At the ML-HSE06 with spin–orbit coupling level, an InAs/In$_{0.1875}$Ga$_{0.8125}$As$_{0.25}$Sb$_{0.75}$ heterostructure on GaSb(001) shows a predicted energy gap of In$_{0.1875}$Ga$_{0.8125}$As$_{0.25}$Sb$_{0.75}$ of 0.317 eV. At the ML-HSE06 with spin–orbit coupling level, an Al$_{0.0625}$Ga$_{0.9375}$As$_{0.6875}$P$_{0.3125}$/AlGaAs (Al content 12.5%) heterostructure on GaAs(110) shows a predicted energy gap of Al$_{0.125}$Ga$_{0.875}$As of 1.45 eV. At the ML-HSE06 with spin–orbit coupling level, ZnSe/Hg0.125Zn0.875Se on GaAs(001) shows a predicted energy gap of Hg$_{0.125}$Zn$_{0.875}$Se of 1.85 eV. According to ML-HSE06 with spin–orbit coupling, In0.625Ga0.375P/Si on GaAs(001) has a predicted energy gap of Si of 0.77 eV. At the ML-HSE06 with spin–orbit coupling level, an AlSb/In$_{0.3125}$Al$_{0.6875}$As$_{0.5}$Sb$_{0.5}$ heterostructure on GaSb(110) shows a predicted energy gap of In$_{0.3125}$Al$_{0.6875}$As$_{0.5}$Sb$_{0.5}$ of 1.20 eV. According to ML-HSE06 with spin–orbit coupling, an InAsP (P content 18.75%)/AlGaSb (Al content 25%) heterostructure on ZnTe(001) has a predicted energy gap of Al$_{0.25}$Ga$_{0.75}$Sb of 0.92 eV. According to ML-HSE06 with spin–orbit coupling, an In$_{0.4375}$Ga$_{0.5625}$As$_{0.6875}$Sb$_{0.3125}$/AlGaSb (Al content 87.5%) heterostructure on InP(001) has a predicted energy gap of Al$_{0.875}$Ga$_{0.125}$Sb of 1.02 eV. At the ML-HSE06 with spin–orbit coupling level, an InAsP (P content 18.75%)/Al$_{0.9375}$Ga$_{0.0625}$As$_{0.125}$Sb$_{0.875}$ heterostructure on InAs(001) shows a predicted energy gap of Al$_{0.9375}$Ga$_{0.0625}$As$_{0.125}$Sb$_{0.875}$ of 1.46 eV.